Output of a DFT surrogate for possibly hypothetical materials:

barium silver silicide BaAg$_4$Si$_2$ (space group I4/mmm, tetragonal), one silver and one barium atom with their lattice sites swapped, charge: 0; ML-DFT-r2SCAN; defect formation energy E$_{form}$ of a closely spaced antisite pair 2.01 eV
In3C (space group P21/c), C and In on each other's sites, charge: 0; ML-DFT-r2SCAN; defect formation energy E$_{form}$ of a closely spaced antisite pair 3.60 eV
KCu$_{14}$Ag$_3$ intermetallic (space group P$\bar{3}$m1, trigonal), one silver and one copper atom with their lattice sites swapped, charge: 0; ML-DFT-r2SCAN; defect formation energy E$_{form}$ of a closely spaced antisite pair -0.14 eV
Co$_3$MnRh$_5$Sb$_7$Sr$_2$ (space group I$\bar{4}$m2, tetragonal), one strontium and one manganese atom with their lattice sites swapped, charge: 0; ML-DFT-r2SCAN; defect formation energy E$_{form}$ of a closely spaced antisite pair 2.12 eV
Cu$_{11}$Ga intermetallic (space group Cmmm, orthorhombic), one gallium and one copper atom with their lattice sites swapped, charge: 0; ML-DFT-r2SCAN; defect formation energy E$_{form}$ of a closely spaced antisite pair 0.04 eV
PTe (space group Fm-3m), P and Te on each other's sites, charge: 0; ML-r2SCAN+rVV10; defect formation energy E$_{form}$ of a closely spaced antisite pair 0.16 eV
strontium lanthanum zinc germanide Sr$_2$La$_3$ZnGe$_5$ (space group Fmmm, orthorhombic), one germanium and one zinc atom with their lattice sites swapped, charge: 0; ML-DFT-r2SCAN; defect formation energy E$_{form}$ of a closely spaced antisite pair 0.63 eV
FePtInO5 (space group P-1), In and Pt on each other's sites, charge: 0; ML-r2SCAN+U; defect formation energy E$_{form}$ of a closely spaced antisite pair 1.06 eV
calcium titanium boride Ca$_2$Ti$_5$B$_4$ (space group Fmmm, orthorhombic), one boron and one titanium atom with their lattice sites swapped, charge: 0; ML-DFT-r2SCAN; defect formation energy E$_{form}$ of a closely spaced antisite pair 3.46 eV
B$_4$C$_4$Hf$_7$ (space group Immm, orthorhombic), one boron and one hafnium atom with their lattice sites swapped, charge: 0; ML-DFT-r2SCAN; defect formation energy E$_{form}$ of a closely spaced antisite pair 10.69 eV
B$_3$O$_9$Sr$_3$Y (space group Pnma, orthorhombic), one yttrium and one strontium atom with their lattice sites swapped, charge: 0; ML-DFT-r2SCAN; defect formation energy E$_{form}$ of a closely spaced antisite pair 0.85 eV
B$_{18}$Hf$_2$Mo$_6$Ta$_3$Zr (space group P$\bar{6}$m2, hexagonal), one zirconium and one tantalum atom with their lattice sites swapped, charge: 0; ML-DFT-r2SCAN; defect formation energy E$_{form}$ of a closely spaced antisite pair -0.09 eV